However they are worded, all statements below give machine-learned estimates of the named method's results, not calculations or measurements. Some random noise has been added.

This section concerns interstitial F placed at the amorphous Hf0.7Al0.3O1.59N0.18-on-SiGe(001) interface (remark: an idealized interface; a learned potential made the glass), whose interfacial dopant segregation energy in estimated r2SCAN is -1.46 eV.
Estimated r2SCAN minimum segregation energy (interface minus semiconductor interior, at the most favourable site) for Sb occupying one Si site at the interface that Si(110) forms with ZrSi2 (remark: an idealized interface): -1.2 eV.
The estimated HSE06 functional places the incremental interstitial binding energy for interstitial Al added to a dopant-vacancy complex of composition BV in germanium (remark: all defects neutral) at 5.9 eV.
Estimated HSE06 predicts the defect-pair binding energy for Ti substituting for Sn directly beside the Ag_i defect in litharge-type SnO (remark: all defects neutral) to be 0.6 eV.
Note on Mn at an interstitial site at the interface of Si(111) with an overlayer of LaGe (relaxed from COD 7222537) (remark: an idealized interface): interface segregation energy (lowest-energy interface site minus semiconductor bulk site) with estimated r2SCAN is -1.5 eV.
Here the relaxed adhesion energy (work per area to split the interface, minimized over which surface keeps the impurity) for Zn(0001) on Ta2C(01-12) (anti-CdI2 structure) with Mg at 0.53 monolayer coverage trapped beneath the film (remark: this method has passed no lab check, and failed one on pairs that react) is given by estimated r2SCAN+rVV10 as about 1.7 J/m2.
For the work of separation of GaN(10-10) (wurtzite structure) coated with Nb(110), with 2.3 atoms of B per square nanometre at the boundary (remark: not checked against measurements), estimated r2SCAN yields 2.6 J/m².
The estimated r2SCAN functional places the relaxed work of separation for the interface between Pt(111) and A-type sesquioxide-type La2O3(0001) containing an amount of N equivalent to 0.38 ML (remark: not checked against measurements) at 0.8 J/m2.
Result for the Bi(0001)/baddeleyite-type ZrO2(-111) interface with 3.0e14 atoms/cm² of C (remark: not checked against measurements), estimated r2SCAN level, relaxed separation energy per unit area: about 0.3 J/m².
The interstitial trapping energy for a single Na interstitial attached to the vacancy-dopant cluster S2V in silicon (remark: all defects neutral), according to estimated HSE06, is 3.1 eV.
